Surrogate-model predictions

P63/mmc VP(10-10) on Pm-3m TbHg(110)
functional: ML-predicted r²SCAN+rVV10
work of separation: 2.32 J/m²

Mo3Ge (110)/silver aluminum telluride (110) stack
functional: ML-predicted r²SCAN+rVV10
remark: this method failed a lab check: work of separation
work of separation: 2.57 J/m²

nickel monosilicide (001)/Pd3Sn (110) stack
functional: ML-predicted r²SCAN+rVV10
work of separation: 3.67 J/m²

I4/mcm Co2B(101) on P63/mmc MnSb(10-10)
functional: ML-predicted r²SCAN+rVV10
work of separation: 2.75 J/m²

GeAsSe (001)/iridium trifluoride (01-12) stack
functional: ML-predicted r²SCAN+rVV10
work of separation: 0.66 J/m²

Fm-3m K2S(110) on P4/nmm TmOI(001)
functional: ML-predicted r²SCAN+rVV10
work of separation: 0.24 J/m²

P63/mmc Cd(0001) on Fm-3m HfO2(110)
functional: ML-predicted r²SCAN+rVV10
remark: this method failed a lab check: work of separation
work of separation: 0.66 J/m²

Nb3Au (110)/copper gallium telluride (110) stack
functional: ML-predicted r²SCAN+rVV10
remark: this method failed a lab check: work of separation
work of separation: 2.62 J/m²

copper(II) sulfide (0001)/CaO2H2 (0001) stack
functional: ML-predicted r²SCAN+rVV10
remark: this method failed a lab check: work of separation
work of separation: 0.45 J/m²

AgIn5Se8 (001)/lanthanum oxychloride (001) stack
functional: ML-predicted r²SCAN+rVV10
work of separation: 0.42 J/m²

Co2AlSi2 (01-11)/copper cadmium tin sulfide (001) stack
functional: ML-predicted r²SCAN+rVV10
remark: this method failed a lab check: work of separation
work of separation: 1.1 J/m²

PdCoO2 (0001)/magnesium niobate (010) stack
functional: ML-predicted r²SCAN+rVV10
remark: this method failed a lab check: work of separation
work of separation: 2.08 J/m²

lanthanum (001) coating on TaN-terminated ε-Fe2N-structured ditantalum nitride (11−21)
functional: ML-predicted r²SCAN+rVV10
remark: this method has passed no lab check, and failed one on pairs that react
work of separation: 2.52 J/m²

Ru2B3 (10-11)/zinc chromite (100) stack
functional: ML-predicted r²SCAN+rVV10
remark: this method failed a lab check: work of separation
work of separation: 2.73 J/m²

F-43m NiMnSb(110) on Pnma LaYO3(100)
functional: ML-predicted r²SCAN+rVV10
remark: this method failed a lab check: work of separation
work of separation: 1.95 J/m²

Fm-3m LaMg3(100) on Fm-3m LaSb(100)
functional: ML-predicted r²SCAN+rVV10
work of separation: 1.19 J/m²

Pm-3m Ti3AlC(110) on C2/c Ta6S(001)
functional: ML-predicted r²SCAN+rVV10
work of separation: 4.88 J/m²

barium hexafluorogermanate (01-12)/tetragonal barium titanate (110) stack
functional: ML-predicted r²SCAN+rVV10
work of separation: 0.85 J/m²

Fd-3m HfMo2(111) on I4/mmm Gd2BiO2(001)
functional: ML-predicted r²SCAN+rVV10
work of separation: 3.49 J/m²

Ti3Ge (110)/YCo5 (10-10) stack
functional: ML-predicted r²SCAN+rVV10
work of separation: 4.4 J/m²

I4/mmm La2O2Te(101) on Fm-3m SrF2(111)
functional: ML-predicted r²SCAN+rVV10
work of separation: 0.49 J/m²

magnesium diboride (10-10)/V3Sb (111) stack
functional: ML-predicted r²SCAN+rVV10
work of separation: 6.13 J/m²

titanium carbide (100)/tetracalcium trialuminate (100) stack
functional: ML-predicted r²SCAN+rVV10
remark: this method failed a lab check: work of separation
work of separation: 1.66 J/m²

Ti6Ge5 (011)/lanthanum fluoride selenide (10-10) stack
functional: ML-predicted r²SCAN+rVV10
remark: this method failed a lab check: work of separation
work of separation: 0.89 J/m²

HfRu (110)/zirconium disilicide (010) stack
functional: ML-predicted r²SCAN+rVV10
work of separation: 4.45 J/m²

niobium-tin (110)/cesium (110) stack
functional: ML-predicted r²SCAN+rVV10
work of separation: 0.96 J/m²

I4/m Nb5Se4(110) on P4/nmm InBi(001)
functional: ML-predicted r²SCAN+rVV10
work of separation: 0.58 J/m²

I41md TaAs(001) on Pna21 MgSiN2(100)
functional: ML-predicted r²SCAN+rVV10
remark: this method failed a lab check: work of separation
work of separation: 2.48 J/m²

cubic cadmium sulfide (110)/CaPtO3 (110) stack
functional: ML-predicted r²SCAN+rVV10
work of separation: 1.18 J/m²

Os(0001) on Ca-ended CaSnO3(010) (orthorhombic perovskite structure)
functional: ML-predicted r²SCAN+rVV10
remark: this method failed a lab check: a work of adhesion's change between two substrates
work of separation: 1.03 J/m²

Na(110) on SrSnO3(001) (orthorhombic perovskite structure)
functional: ML-predicted r²SCAN+rVV10
remark: this method failed a lab check: a work of adhesion's change between two substrates
work of separation: 1.7 J/m²

diiridium phosphide (100)/SrHg (110) stack
functional: ML-predicted r²SCAN+rVV10
work of separation: 2.84 J/m²